Estimated by a model fitted to DFT

{"formula": "Al2O3", "sg": "C2/m", "case": "N migration by the interstitial mechanism, θ-phase, charge +3", "xc": "ML-predicted r2SCAN", "migration barrier [eV]": 1.16}
{"formula": "SiC", "sg": "F-43m", "case": "Bi migration by the vacancy mechanism, 3C, on Si's site, paired with a vacancy of Si, charge +1", "xc": "surrogate r2SCAN", "migration barrier [eV]": 6.39}
{"formula": "TiO2", "sg": "P42/mnm", "case": "Fe migration by the vacancy mechanism, rutile, on Ti's site, paired with a vacancy of Ti, charge -4", "xc": "ML-predicted HSE06", "migration barrier [eV]": 1.72}
{"formula": "bcc niobium", "sg": "Im-3m, cubic", "case": "migration of the Ge_Nb–V_Nb pair", "xc": "ML-predicted r2SCAN", "migration barrier [eV]": 1}
{"formula": "ZrO2", "sg": "P42/nmc", "case": "I migration by the interstitial mechanism, tetragonal, charge +1", "xc": "ML-r2SCAN", "migration barrier [eV]": 1.09}
{"formula": "fcc silver", "sg": "Fm-3m, cubic", "case": "migration of the In_Ag–V_Ag pair", "xc": "estimated r2SCAN", "migration barrier [eV]": 0.68}
{"formula": "LiTaO3", "sg": "R3c", "case": "Au migration by the interstitial mechanism, rhombohedral, charge +2", "xc": "ML-predicted HSE06", "migration barrier [eV]": 1.27}
{"formula": "CdTe", "sg": "F-43m", "case": "F migration by the vacancy mechanism, zinc-blende, on Te's site, paired with a vacancy of Te, charge +3", "xc": "surrogate HSE06", "migration barrier [eV]": 1.14}